Surrogate-model predictions (not calculations):

ML-r2SCAN with HSE06's shift run on Zr-Hf-Y-O glass (cation ratio Zr:Hf:Y = 41:38:21) (remark: a learned potential made the glass; this method failed a lab check) finished: estimated band gap energy by the Tauc method = 5.3 eV
ML-DFT-r2SCAN run on TaGe2–CdSe(0001) interface finished: interfacial energy γ = 1.1 J/m2
ML-DFT-HSE06 run on ZrCu5Ni2F18 [Fm-3m, #225] finished: optical permittivity ε_opt = 2.4
ML-DFT-HSE06 run on InAl3Sb4 [P-43m], C on Sb's site (remark: further charges may be stable) finished: acceptor level (0/-) above Ev = 0.1 eV
an ML model of the study of adsorption in HSE06+D4 (starting from r2SCAN's structures) run on Zr7NbN8 (100) surface [Fm-3m, #225] finished: E_ads(H) from HSE06+D4 = -0.6 eV
ML-DFT-HSE06 run on Rb3KZn2Sn2 [Pm, #6] finished: estimated Eg = 0.7 eV
ML-DFT-HSE06 run on Li4SrAs2 [R-3m], Sr on Li's site (remark: further charges may be stable) finished: donor level (+/0) above Ev = 1.5 eV
ML-r2SCAN+D4 run on Zr2AgAl2 [P4/mbm, #127] finished: formation energy from the elements = -0.4 eV atom⁻¹